Machine-learning estimates, not calculations

theta-alumina, complex formed by an aluminum vacancy and an interstitial chromium atom / surrogate DFT-HSE06 (remark: shallow levels aren't counted) / transition level ε(3+/2+) measured from the VBM 0.52 eV
monoclinic ZrO2 in P21/c, Ba on Zr's site next to Hf on Zr's site / ML-estimated DFT-HSE06 (remark: shallow levels aren't counted) / transition level ε(+/0) measured from the VBM 0.66 eV
monoclinic hafnium oxide in P2₁/c, No. 14, complex formed by an indium atom occupying a hafnium lattice site and a rhenium atom occupying a hafnium lattice site / ML-estimated DFT-HSE06 (remark: shallow levels aren't counted) / transition level ε(2+/+) measured from the VBM 2.12 eV
gallium nitride, complex formed by a lithium atom occupying a gallium lattice site and a tantalum atom occupying a gallium lattice site / ML-DFT-HSE06 (remark: shallow levels aren't counted) / transition level ε(+/0) measured from the VBM 0.39 eV
4H-silicon carbide, complex formed by a titanium atom occupying a carbon lattice site and an interstitial potassium atom / ML-predicted DFT-HSE06 (remark: shallow levels aren't counted) / transition level ε(2+/+) measured from the VBM 0.49 eV
bixbyite indium oxide in Ia-3, No. 206, complex formed by a gallium atom occupying an indium lattice site and a sodium atom occupying an indium lattice site / ML-predicted DFT-HSE06 (remark: shallow levels aren't counted) / transition level ε(+/0) measured from the VBM 0.47 eV
beta-gallium oxide, complex formed by an interstitial hydrogen atom and an interstitial manganese atom / ML-estimated DFT-HSE06 (remark: shallow levels aren't counted) / transition level ε(3+/2+) measured from the VBM 2.18 eV
alpha-quartz germanium dioxide in P3₁21, No. 152, complex formed by an oxygen vacancy and an interstitial sodium atom / ML-estimated DFT-HSE06 (remark: shallow levels aren't counted) / transition level ε(+/-) measured from the VBM 4.73 eV